Approximate values: calculated results with some random noise added.

The short answer is that the approximate r2SCAN+rVV10 with HSE06 band edges Ec(film) - Ec(substrate) for Fm-3m PbF2(111) on R-3m RbLaS2(0001) is -1.35 eV.
When a film of tetragonal HfO2(001) on triclinic HfZrO4(001) [baddeleyite (001)] is treated with approximate r2SCAN+rVV10 with HSE06 band edges, the Ec(film) - Ec(substrate) is 0.52 eV.
Note on a film of Sb2Te3(0001) on SrNb2O6(011): Ec(film) - Ec(substrate) with approximate r2SCAN+rVV10 with HSE06 band edges is -2.03 eV.
For a film of 6H SiC(0001)B on B6P(0001), the approximate r2SCAN+rVV10 with HSE06 band edges Ec(film) - Ec(substrate) is -0.06 eV.
Applied to a film of BAs(110) on InSb(110), approximate r2SCAN+rVV10 with HSE06 band edges gives the Ec(film) - Ec(substrate) as 2.17 eV.
Within the approximate r2SCAN+rVV10 with HSE06 band edges approximation, the Ec(film) - Ec(substrate) for a film of monoclinic Al2O3(100) on ZnGa2O4(100) takes the value 4.41 eV.
For P63/m LaBr3(10-10) on Fd-3m C(111), approximate r2SCAN+rVV10 with HSE06 band edges gives the Ec(film) - Ec(substrate) as about -0.8 eV.
Approximate r2SCAN+rVV10 with HSE06 band edges Ec(film) - Ec(substrate) for Pnma GeS(100) on P-3m1 SnS2(0001): about 1.22 eV.
The Ec(film) - Ec(substrate) obtained with approximate r2SCAN+rVV10 with HSE06 band edges for P63/mmc MoSe2(0001) on Pbcm PbO(100) is about -1.36 eV.
Approximate r2SCAN+rVV10 with HSE06 band edges Ec(film) - Ec(substrate) for a film of AlGa3N4(010) [wurtzite (11-20)] on FeS2(100): about 1.0 eV.
Using approximate r2SCAN+rVV10 with HSE06 band edges, we find that the Ec(film) - Ec(substrate) for a film of Ba2ZrS4(001) on rhombohedral Al2O3(01-12) is -4.41 eV.
The entry for Fm-3m HgF2(111) on P-6m2 GaSe(0001) records the approximate r2SCAN+rVV10 with HSE06 band edges Ec(film) - Ec(substrate) as about -1.8 eV.
In approximate r2SCAN+rVV10 with HSE06 band edges, the Ec(film) - Ec(substrate) associated with R-3 MgPdF6(01-12) on Fddd RuAl2(001) is 0.9 eV.
Going by approximate r2SCAN+rVV10 with HSE06 band edges, the Ec(film) - Ec(substrate) for R-3m SrCN2(01-12) on I41/amd TiO2(112) should be 2.81 eV.
Within approximate r2SCAN+rVV10 with HSE06 band edges, the Ec(film) - Ec(substrate) for a film of Ta3N5(023) on Bi2O2Se(101) comes to 0.79 eV.
